Throughout this document, values are a machine-learned model's estimates of what the named functional would produce, not calculations or measurements. Some random noise has been added.

In the ML-predicted HSE06 description of the La monovacancy in hexagonal La2O3 after capturing interstitial Zn, the pair stabilization energy (energy saved by combining two neutral defects into a neutral complex) is 6.7 eV.
Our ML-predicted HSE06 estimate of the pair binding energy (energy of the isolated neutral defects minus that of the neutral pair) for the Cl-on-Te substitution as a nearest neighbour of interstitial Nb in zinc-blende ZnTe is 0.3 eV.
Next is the B_Y substitutional defect as a nearest neighbour of interstitial B in Y2O3 (Ia-3), where ML-predicted HSE06 puts the neutral complex binding energy at 3.19 eV.
ML-predicted HSE06 puts the binding energy (separated minus paired, all defects neutral) for the product of one Mn atom in an interstitial position falling into a vacancy on the Si sublattice in SiC (P63mc) at 8.6 eV.
Note on substitutional Ag on the Zn site directly beside the B-on-Zn substitution in ZnO (P63mc): neutral binding energy (referenced to the two isolated neutral defects, positive if pairing is favoured) with ML-predicted HSE06 is about 2.76 eV.
[ML-predicted HSE06] The pairwise binding energy for one Ti atom in place of a host C atom in the first coordination shell of a substitutional Ca atom in C (remark: all defects neutral) is 3.1 eV.
Density functional theory with ML-predicted HSE06 puts the pair stabilization energy (energy saved by combining two neutral defects into a neutral complex) for the nearest-neighbour pair of the H-on-N substitution and Cr at an interstitial site in cubic BN at 6.33 eV.
We report the ML-predicted HSE06 pair dissociation energy (energy needed to split the neutral pair into isolated neutral defects) for C (Fd-3m) containing substitutional Zr and substitutional F on the C site as nearest neighbours as 5.4 eV.
Using ML-predicted HSE06, we find that the binding energy (neutral pair relative to its separate neutral parts, positive if bound) for a pair of adjacent defects in zinc-blende GaP comprising an interstitial vanadium atom and a single Na atom replacing Ga is 3.1 eV.
Q: What is the ML-predicted HSE06 pairing energy (isolated neutral defects minus neutral pair, positive if bound) for an extra Al atom on the monolayer and substitutional Sr on the W site side by side in monolayer WS2? A: about 2.21 eV.
The value we adopt for the ML-predicted HSE06 binding energy (separated minus paired, all defects neutral) of zinc-blende ZnS containing substitutional O on the S site and Sn substituting for Zn as nearest neighbours is about 2.1 eV.
Density functional theory with ML-predicted HSE06 puts the defect-pair binding energy for ZnTe (F-43m) with one N atom in place of a host Te atom sitting right next to one As atom in place of a host Zn atom (remark: all defects neutral) at 2.1 eV.
In the ML-predicted HSE06 description of a vacancy on the O sublattice paired with Ca occupying one In site at nearest-neighbour distance in In2O3, the neutral-state binding energy is 2.9 eV.
Modelling Y2O3 containing one Ag atom in an interstitial position and Co occupying one Y site as nearest neighbours with ML-predicted HSE06, one finds that the binding energy (separated minus paired, all defects neutral) is 2.04 eV.
The ML-predicted HSE06 data give the neutral-state binding energy for the nearest-neighbour pair of one O atom in place of a host S atom and the Ta adatom in monolayer WS2 as 1.1 eV.
Q: What is the ML-predicted HSE06 complex binding energy (sum of the two neutral formation energies minus that of the neutral pair) for the first-neighbour pair formed by Co on the Si sublattice and Pd at an interstitial site in orthorhombic Si2N2O? A: 5.2 eV.
